Output of a DFT surrogate for known or invented materials (not calculations):

Crystal & Symmetry & Theory & Universal anisotropy index \\
\hline
BaPd4Bi12 & Im-3 & ML-r2SCAN+rVV10 & 1.07 \\
hexagonal K3Ba12FeSi3Sn12Ir & No. 187 & ML-r2SCAN+rVV10 & 0.182 \\
orthorhombic Cd8Au3Sr3 & No. 71 & ML-r2SCAN meta-GGA & 0.72 \\
LaCu11Sc & C2/m & ML-r2SCAN meta-GGA & 0.54 \\